Rough figures, taken from calculations and perturbed at random.

We consider AlP(110) (F4̄3m) deposited on RbIO₃(112̄0) (R3m), for which the approximate r²SCAN+rVV10 work of separation is 1.0 J/m².
For Ge substituting for Ga or In at the In₀.₅Ga₀.₅P/GaAs(001) interface (at a coverage of 1.56 × 10¹⁴ atoms cm⁻²), the segregation energy (from the interior of GaAs) expected from approximate DFT-HSE06 is about 0.0 eV.
Applied to the germanium–germanium complex (Ge(Al)–Ge(Al)) in aluminium nitride (remark: the host may rearrange around Ge_Al–Ge_Al(-2)), approximate DFT-r2SCAN gives the binding energy (positive if they attract) (Ge_Al(-1) + Ge_Al(-1) → Ge_Al–Ge_Al(-2)) as about -0.29 eV.
Next is the oxygen–boron complex (O(N)–B(Ga)) in gallium mononitride, where approximate DFT-HSE06 puts the binding energy (positive if they attract) (between neutral defects) at about 0.38 eV.
Using approximate DFT-r2SCAN, we find that the activation energy of diffusion for diffusion of aluminum-site tin via aluminum vacancies in aluminium is 1.26 eV.
Approximate DFT-HSE06 binding energy (positive if they attract) (between neutral defects) for the cobalt–boron complex (Coᵢ–B(Si)) in elemental silicon: 1.48 eV.
Turning to the nitrogen–gallium complex (N(O)–Ga(Si)) in α-quartz silicon(IV) oxide, the approximate DFT-HSE06 binding energy (positive if they attract) (Ga_Si(0) + N_O(0) → Ga_Si–N_O(0)) amounts to 1.5 eV.
Method: approximate r²SCAN (Ansatz, on VASP's structure); property: shift of the electron barrier; structure: Sn for Si in plane 4 (site 1, with 2 Ge and 2 Si as neighbours) at a contact of amorphous Ti0.50(Si,Ge)0.50 on Si0.5Ge0.5, sample 13; value: about -0.06 eV.
The table lists the approximate DFT-r2SCAN segregation energy at the deepest site for Bi dissolved in Cu at 600 K as -1.64 eV.
